A fitted model's guesses for possibly hypothetical materials (not calculations).

Task: estimate the ML-r2SCAN+D4 result for Zn2NCl in P-3m1.
Answer: bulk modulus 48.5 GPa

Q: What does ML-r²SCAN give for RbLa2AgSe2O2 in Amm2?
A: The bulk modulus is 55 GPa.

Task: estimate the ML-r²SCAN result for CsTa2Pd4S5 in Cmmm.
Answer: bulk modulus 40.1 GPa

Q: What does ML-r²SCAN give for Ti4Zn3InAgSn3 in Amm2?
A: The bulk modulus is 102 GPa.

Q: What does ML-r²SCAN give for La2Ni3RhSi4 in Cmcm?
A: The bulk modulus is 133 GPa.

Task: estimate the ML-r2SCAN+rVV10 result for Mn15Ag3As4P2 in P2_1/c.
Answer: bulk modulus 81 GPa

Q: What does ML-r²SCAN give for SrYBi4O8 in Pmn2_1?
A: The bulk modulus is 58 GPa.

Q: What does ML-r2SCAN+U give for MoOF3 in Imm2?
A: The bulk modulus is 36.0 GPa.